Estimated by a model fitted to DFT

Crystal & Functional & Remark & Work of interfacial separation [J/m^2] \\
\hline
hexagonal NbN (10-10) on an orthorhombic Ag2SO4 (001) substrate & ML-r2SCAN+rVV10 & this method failed a lab check: work of separation & 1.15 \\
cubic Pd (110) on a monoclinic CoGe (100) substrate & ML-r2SCAN+rVV10 & - & 4.18 \\
orthorhombic HfSi2 (021) on a hexagonal Hf5Al3N (10-10) substrate & ML-r2SCAN+rVV10 & - & 3.2 \\
orthorhombic Ni2Si (001) on a rhombohedral CuGaO2 (01-12) substrate & ML-r2SCAN+rVV10 & this method failed a lab check: work of separation & 1.45 \\
cubic PtIn2 (111) on a tetragonal CaO2 (001) substrate & ML-r2SCAN+rVV10 & this method failed a lab check: work of separation & 0.71 \\
cubic Ra (100) on a cubic Nb3Ge (100) substrate & ML-r2SCAN+rVV10 & - & 1.8 \\
P63/mmc Mg(10-10) on P-6m2 MoP(10-11) & ML-r2SCAN+rVV10 & - & 2.44 \\
F-43m GaSb(111)A on R-3m Bi2Se3(0001) & ML-r2SCAN+rVV10 & - & 0.45 \\
hexagonal Na3Sb (10-10) on a trigonal SrMg2N2 (0001) substrate & ML-r2SCAN+rVV10 & - & 0.48 \\
cubic CaO (100) on an orthorhombic ScAlO3 (100) substrate & ML-r2SCAN+rVV10 & - & 0.95 \\
I4/mmm La2BiO2(103) on Pm-3m LaCd(100) & ML-r2SCAN+rVV10 & - & 1.52 \\
orthorhombic MgNb2O6 (100) on a hexagonal InGaO3 (0001) substrate & ML-r2SCAN+rVV10 & - & 1.25 \\
Pm-3m YAg(100) on Cmcm Y3Ge4(001) & ML-r2SCAN+rVV10 & - & 2.58 \\
cubic PtAl (110) on a cubic SrTiO3 (110) substrate & ML-r2SCAN+rVV10 & this method failed a lab check: work of separation & 1.52 \\
tetragonal Fe2B (101) on a cubic Si (111) substrate & ML-r2SCAN+rVV10 & this method failed a lab check: work of separation & 3.34 \\
P63/mcm Y5Ge3(0001) on I4/mmm In(101) & ML-r2SCAN+rVV10 & - & 2.1 \\
orthorhombic YGe3 (010) on a cubic PrHg (111) substrate & ML-r2SCAN+rVV10 & - & 2.39 \\
monoclinic MoO2 (10-1) on an orthorhombic NiB (010) substrate & ML-r2SCAN+rVV10 & - & 1.04 \\
rhombohedral InF3 (01-12) on an orthorhombic Ta3N5 (001) substrate & ML-r2SCAN+rVV10 & - & 1.2 \\
tetragonal TiGa3 (112) on a hexagonal Nb2AlC (0001) substrate & ML-r2SCAN+rVV10 & - & 4.09 \\
orthorhombic PbZrO3 (001) on a cubic SrZrO3 (100) substrate & ML-r2SCAN+rVV10 & - & 2.85 \\
tetragonal HfSiS (001) on a cubic Nb3Sn (100) substrate & ML-r2SCAN+rVV10 & - & 1.52 \\
tetragonal ZrSiS (001) on a tetragonal V5Si3 (110) substrate & ML-r2SCAN+rVV10 & - & 1.88 \\
orthorhombic YSi (111) on a cubic Cu (111) substrate & ML-r2SCAN+rVV10 & - & 2.46 \\